{"compound": "LaZrSe3", "space_group": "Pnma", "method": "ML-r2SCAN meta-GGA", "enthalpy of formation [eV per atom]": -1.95}
{"compound": "AgNpZrS4", "space_group": "Imma", "method": "ML-DFT-LDA", "enthalpy of formation [eV per atom]": -1.33}
{"compound": "SnSi7", "space_group": "Cmcm", "method": "ML-r²SCAN+rVV10", "enthalpy of formation [eV per atom]": 0.05}
{"compound": "TaCrGa2Ni14Pt3", "space_group": "I-4", "method": "ML-r2SCAN meta-GGA", "enthalpy of formation [eV per atom]": -0.20}